Compound & Space group & Case & Method & Valence band maximum below the vacuum level [eV] \\
\hline
PtGeBr4 & P-1 & (011) surface & ML-r²SCAN+rVV10 & 6.40 \\
LaLiTa2O7 & I-4m2 & (001) surface & ML-r2SCAN & 6.31 \\
SrGa2S4 & P-1 & (01-2) surface & ML-r²SCAN+D4 & 5.97 \\
Tl2Al3Ga3Te14 & I-4 & (100) surface & ML-r2SCAN & 5.31 \\